Neural-network predictions for known or invented materials (not calculations):

With ML-HSE06 with spin-orbit coupling where it matters, over all directions, we obtain for Ba3Ga3N9W2 in P2_1, monoclinic a me* of 1.4 mₑ. With ML-r2SCAN, we obtain for MoTc4Y(211) in Pbam, orthorhombic an adsorption energy E_ads of H at the r2SCAN level of -1.1 eV. With ML-r2SCAN, we obtain for PtSn2 on CdTe(001) an interfacial energy of 0.6 J m-2. With ML-r2SCAN+rVV10, we obtain for Y3BeIn3I3Br5 in P-1 a me* of 0.9 mₑ. With ML-r2SCAN+rVV10 with HSE06 band edges, we obtain for a film of trigonal MgO2H2(0001) on tetragonal AlInAs2(100) [zincblende (110)] a valence band offset of MgO2H2 with respect to AlInAs2 of -0.6 eV. With ML-r2SCAN+rVV10, we obtain for C8H16LiNO(10-2) in P-1, triclinic a surface formation energy of 0.1 J m-2. With an ML model of a dielectric-dependent hybrid+SOC, we obtain for the interface of SrTiO3 with Ba0.5Sr0.5Zr0.75Sn0.25O3, pseudomorphic on SrTiO3(001) (remark: this method failed a lab check) a conduction band offset of Ba0.5Sr0.5Zr0.75Sn0.25O3 with respect to SrTiO3 of 1.9 eV. With ML-r2SCAN, we obtain for Ba4Se3Te in P-43m an average linear thermal expansivity at T = 300 K of 10 ppm/K. Calculations on Ba4Mn2Nb2O11 in P4_2/mmc, tetragonal with ML-r2SCAN yield a formation energy from the elements of -2.9 eV atom⁻¹. Calculations on antisite Ga on the In sublattice in ordered In0.875Ga0.125As in F-43m, cubic (growth conditions most conducive to defect formation) with ML-r2SCAN+rVV10 with HSE06 band edges (remark: further charges may be stable) yield a formation energy for EF in the middle of the band gap of 0.0 eV. Calculations on a-Ga0.17Ge0.16Si0.18Te0.49 with ML-r2SCAN+rVV10 (remark: a learned potential made the glass) yield an elastic modulus of 33 GPa. Calculations on the Lu0.8Hf0.2O0.97N0.42–4H-SiC interface with ML-r2SCAN with hybrid band edges (remark: a learned potential made the glass; this method failed a lab check) yield an electron tunneling barrier of -0.2 eV. With ML-r2SCAN, we obtain for Na in Ag at 600 K an intergranular segregation free energy of -0.3 eV. Calculations on Bi and O on each other's sites in OBi2 in Fddd (charge: 0) with ML-r2SCAN yield an energy cost of swapping two nearby atoms of 3.3 eV. With ML-r2SCAN+rVV10, we obtain for BaSn2Te3 in P-3m1, trigonal a predicted energy gap of 1.0 eV. Calculations on Ni3Al on top of HfO2, with 2 O/nm² at the interface with ML-r2SCAN (remark: a learned potential made the glass; this method failed a lab check) yield a gate electrode EWF of 4.4 eV. With ML-r2SCAN with HSE06's shift, we obtain for amorphous Si61Ca39 oxynitride with 18% N (remark: a learned potential made the glass; this method failed a lab check) a predicted Tauc gap energy ET of 5.6 eV. Calculations on CaGa4N4Ni12Ta in P-4m2, tetragonal with ML-r2SCAN yield an incompressibility of 187 GPa. With ML-r2SCAN with hybrid band edges, we obtain for the Ge0.9La0.1O1.95–InAs interface (remark: a learned potential made the glass; this method failed a lab check) an electron tunneling barrier of 2.2 eV. With ML-r2SCAN+rVV10, we obtain for Pt(111) on Ta2C(01−12) (anti-CdI2 structure) (remark: this method failed a lab check) an interfacial cleavage energy of 4.9 J m-2. Calculations on AsGeIr3Ru3(100) in P-1, triclinic with ML-r2SCAN yield an adsorption energy E_ads of S at the r2SCAN level of -1.7 eV. Calculations on LaAl0.75Lu0.25O3/SrHfO3 on SrTiO3(001) with an ML model of a dielectric-dependent hybrid+SOC (remark: this method failed a lab check) yield a conduction band offset of SrHfO3 with respect to LaAl0.75Lu0.25O3 of -0.3 eV. Calculations on monolayer ZrSe3 on an Al(111) electrode with ML-r2SCAN+rVV10 yield an unrelaxed interfacial cleavage energy of 1.0 J m-2. Calculations on GeO6Se2 in P2_1/c, monoclinic with ML-r2SCAN+D4 yield an elastic shear modulus of 31 GPa.